These calculated values have been blurred a little, so none is exact

Within approximate HSE06, substitutional fluorine on the oxygen sublattice next to nitrogen on the oxygen site in monoclinic HfO2 (remark: F_O–N_O(+6) may not be converged) is found to have a +6/+5 transition level relative to the CBM (downward) of 5.43 eV. A lithium atom occupying a zinc site beside lithium at a zinc site in wurtzite ZnO (P63mc) was studied in approximate HSE06, where its 0/-1 level below the conduction band minimum equals 2.71 eV. B substituting for Si directly beside the H_i defect in 4H-SiC was studied in approximate HSE06 (remark: at or just beyond a band edge in HSE06), where its E_C − ε(-1/-2) equals -0.37 eV.